Surrogate-model predictions

## cubic Y2O3 (space group Ia-3), Si on Y's site next to Sn on Y's site
ML-predicted hybrid DFT (HSE06) results
binding energy Eb (n-type limit, EF = Ec, isolated defects minus complex): 0.21 eV

## romarchite (stannous oxide), pair made of phosphorus replacing tin and sulfur replacing oxygen (P_Sn–S_O)
ML-predicted hybrid DFT (HSE06) results
binding energy Eb (EF = Ev + Eg/2, isolated defects minus complex): 0.34 eV

## silicon, pair made of the chromium interstitial and the manganese interstitial (Crᵢ–Mnᵢ)
estimated hybrid DFT (HSE06) results
binding energy Eb (Crᵢ• + Mnᵢ× ⇌ (Crᵢ–Mnᵢ)•, isolated defects minus complex): 0.94 eV

## zincblende zinc sulphide (space group F4̄3m, no. 216), pair made of fluorine replacing sulfur and the nitrogen interstitial (F_S–Nᵢ)
ML-hybrid DFT (HSE06) results
binding energy Eb (p-type limit, EF = Ev, isolated defects minus complex): 0.15 eV

## θ-Al2O3 (space group C2/m), vacancy of Al next to interstitial Cr
ML-estimated hybrid DFT (HSE06) results
binding energy Eb (V_Al′′′ + Crᵢ• ⇌ (V_Al–Crᵢ)′′, isolated defects minus complex): 3.08 eV

## 4H-silicon carbide, pair made of aluminum replacing silicon and chlorine replacing carbon (Al_Si–Cl_C)
surrogate hybrid DFT (HSE06) results
binding energy Eb (Al_Si′ + Cl_C• ⇌ (Al_Si–Cl_C)×, isolated defects minus complex): 1.33 eV

## baddeleyite-type hafnia, pair made of sodium replacing hafnium and scandium replacing hafnium (Na_Hf–Sc_Hf)
estimated hybrid DFT (HSE06) results
binding energy Eb (Na_Hf• + Sc_Hf′ ⇌ (Na_Hf–Sc_Hf)×, isolated defects minus complex): 0.72 eV

## hexagonal lanthana (space group P3̄m1, no. 164), pair made of indium replacing lanthanum and strontium replacing lanthanum (In_La–Sr_La)
ML-hybrid DFT (HSE06) results
binding energy Eb (In_La× + Sr_La′ ⇌ (In_La–Sr_La)′, isolated defects minus complex): 0.13 eV

## beta-gallium(III) oxide (space group C2/m, no. 12), pair made of copper replacing gallium and fluorine replacing oxygen (Cu_Ga–F_O)
estimated hybrid DFT (HSE06) results
binding energy Eb (neutral pair from neutral constituents, isolated defects minus complex): 3.51 eV

## diamond (carbon), pair made of oxygen at a substitutional site and tellurium at a substitutional site (O_C–Te_C)
ML-hybrid DFT (HSE06) results
binding energy Eb (O_C× + Te_C•• ⇌ (O_C–Te_C)••, isolated defects minus complex): 3.36 eV

## β-Si3N4 (space group P63/m), As on N's site next to O on N's site
ML-predicted hybrid DFT (HSE06) results
binding energy Eb (neutral pair from neutral constituents, isolated defects minus complex): 0.53 eV

## c-indium(III) oxide, pair made of aluminum replacing indium and the chromium interstitial (Al_In–Crᵢ)
ML-estimated hybrid DFT (HSE06) results
binding energy Eb (Al_In× + Crᵢ•• ⇌ (Al_In–Crᵢ)••, isolated defects minus complex): 0.55 eV

## wurtzite ZnO (space group P63mc), B on Zn's site next to Cu on Zn's site
ML-predicted hybrid DFT (HSE06) results
binding energy Eb (B_Zn• + Cu_Zn× + e⁻ ⇌ (B_Zn–Cu_Zn)×, isolated defects minus complex): 0.51 eV

## rutile (titania), pair made of lutetium replacing titanium and yttrium replacing titanium (Lu_Ti–Y_Ti)
surrogate hybrid DFT (HSE06) results
binding energy Eb (Lu_Ti× + Y_Ti× ⇌ (Lu_Ti–Y_Ti)×, isolated defects minus complex): 0.38 eV

## wurtzite GaN (space group P63mc), Si on Ga's site next to Ti on Ga's site
ML-estimated hybrid DFT (HSE06) results
binding energy Eb (Si_Ga• + Ti_Ga× ⇌ (Si_Ga–Ti_Ga)•, isolated defects minus complex): 0.08 eV

## cubic boron arsenide, pair made of carbon replacing arsenic and molybdenum replacing boron (C_As–Mo_B)
ML-hybrid DFT (HSE06) results
binding energy Eb (C_As′ + Mo_B• ⇌ (C_As–Mo_B)×, isolated defects minus complex): 1.29 eV

## monoclinic zirconium dioxide, pair made of chlorine replacing oxygen and the carbon interstitial (Cl_O–Cᵢ)
surrogate hybrid DFT (HSE06) results
binding energy Eb (Cl_O′ + Cᵢ′′ ⇌ (Cl_O–Cᵢ)′′′, isolated defects minus complex): 0.49 eV

## germanium, pair made of arsenic at a substitutional site and the carbon interstitial (As_Ge–Cᵢ)
ML-hybrid DFT (HSE06) results
binding energy Eb (neutral pair from neutral constituents, isolated defects minus complex): 0.71 eV

## alpha-quartz GeO2 (space group P3121), C on O's site next to Hf on Ge's site
surrogate hybrid DFT (HSE06) results
binding energy Eb (C_O• + Hf_Ge× ⇌ (C_O–Hf_Ge)•, isolated defects minus complex): 0.5 eV

## tetragonal rutile stannic oxide, pair made of arsenic replacing oxygen and a tin vacancy (As_O–V_Sn)
surrogate hybrid DFT (HSE06) results
binding energy Eb (As_O••• + V_Sn× ⇌ (As_O–V_Sn)•••, isolated defects minus complex): 7.16 eV

## zinc-blende InP (space group F-43m), Mg on In's site next to interstitial O
estimated hybrid DFT (HSE06) results
binding energy Eb (neutral pair from neutral constituents, isolated defects minus complex): 0.32 eV

## aluminum nitride, pair made of oxygen replacing nitrogen and zirconium replacing aluminum (O_N–Zr_Al)
ML-estimated hybrid DFT (HSE06) results
binding energy Eb (EF = Ev + Eg/2, isolated defects minus complex): -0.6 eV

## cubic Sc2O3 (space group Ia-3), Hf on Sc's site next to Ti on Sc's site
surrogate hybrid DFT (HSE06) results
binding energy Eb (Hf_Sc• + Ti_Sc′ ⇌ (Hf_Sc–Ti_Sc)×, isolated defects minus complex): 0.43 eV

## ZrSiO4 (space group I41/amd), B on Zr's site next to Ba on Si's site
estimated hybrid DFT (HSE06) results
binding energy Eb (B_Zr× + Ba_Si• ⇌ (B_Zr–Ba_Si)•, isolated defects minus complex): 2.83 eV